Crystal  Space group  Theory  Work function [eV]
O12P3SrW2(10-14) surface  No. 167  ML-r²SCAN  4.7